Properties predicted by machine learning (not simulated directly).

Formula; Space group; System; Theory; Remark; Result
AlTiNS2; Pmmn; -; ML-LDA; -; shear modulus 42.0 GPa
MgSrZn2O4; Pmn2_1; -; ML-r²SCAN; -; ΔHf -2.27 eV/atom
Au2MgAlS4; I-42m; -; ML-r²SCAN; -; plasma energy 1.91 eV
Cu2MnZrS4; I-42m; -; ML-r2SCAN+rVV10; -; conduction-band effective mass 1.25 m_0
Cs2Po; Fm-3m; -; ML-r2SCAN+rVV10; -; effective mass (holes) 4.1 m_0
AlVO4; P2_1/c; vanadium-on-Al antisite defect; ML-r2SCAN with HSE06 band edges; further charges may be stable; donor level (0/+) above Ev 2.42 eV
C2/m Ni3Sn4(001) on R3c LiTaO3(11-20); -; -; ML-r2SCAN+rVV10 with HSE06 band edges; this method failed a lab check; n-type barrier height 0.99 eV
Cu2ZnGeTe3S; Cm; Os dopant on a Zn site; ML-HSE06; further charges may be stable; donor level (0/+) above Ev 0.13 eV
TiSi3O6; C2/m; -; ML-r²SCAN; -; ε∞ (r2SCAN) 3.61
Ca4TeS3; R3m; F dopant on a S site; ML-HSE06; further charges may be stable; donor level (0/+) above Ev 2.18 eV
Cs2NpO2Cl4; C2/m; -; ML-r²SCAN; without LO-TO splitting; ω_max(Γ) 886 cm^-1
amorphous Zr68Hf16La16 oxynitride with 13% N; -; -; ML-r2SCAN with HSE06's shift; "a learned potential made the glass; this method failed a lab check"; predicted Tauc gap 3.91 eV